Estimates for ideal, clean interfaces

ML-estimated r2SCAN+rVV10 gives tetragonal TiGa3 (001) covered by orthorhombic PtGe2 (110) a work of separation of 2.28 J/m².
ML-estimated r2SCAN+rVV10 predicts that Al (001) on a La-terminated La2SiO5 (010) substrate (remark: this method failed a lab check: a work of adhesion's change between two substrates) has a work of separation of 1.08 J/m².
ML-estimated r2SCAN+rVV10 predicts that hexagonal LaSeF (0001) covered by L21 Co2MnSn (100) (remark: this method failed a lab check: work of separation) has a work of separation of 1.42 J/m².
ML-estimated r2SCAN+rVV10 predicts that orthorhombic AgCuS (010) covered by hexagonal PtSn (10-10) (remark: this method failed a lab check: work of separation) has a work of separation of 1.17 J/m².
ML-estimated r2SCAN+rVV10 gives tetragonal AgYTe2 (001) covered by sillenite Bi12GeO20 (100) a work of separation of 0.79 J/m².
ML-estimated r2SCAN+rVV10 gives I4/m Ti4O5(100) on P4/nmm LaOF(001) (remark: this method failed a lab check: work of separation) a work of separation of 1.55 J/m².
ML-estimated r2SCAN+rVV10 predicts that orthorhombic LaYO3 (100) covered by monoclinic TiS3 (10-1) has a work of separation of 0.79 J/m².
ML-estimated r2SCAN+rVV10 gives hexagonal Nb4AlC3 (0001) covered by cubic Fe (110) a work of separation of 4.88 J/m².
ML-estimated r2SCAN+rVV10 predicts that cubic LaCd (100) covered by hexagonal Nb4AlC3 (0001) has a work of separation of 2.64 J/m².
ML-estimated r2SCAN+rVV10 gives hexagonal Zr (10-10) covered by tetragonal Mo5Si3 (101) a work of separation of 4.4 J/m².
ML-estimated r2SCAN+rVV10 predicts that hexagonal MoTe2 (0001) covered by trigonal InSiTe3 (0001) has a work of separation of 0.31 J/m².
ML-estimated r2SCAN+rVV10 predicts that tetragonal Pd4S (100) covered by bcc Mo (110) has a work of separation of 4.57 J/m².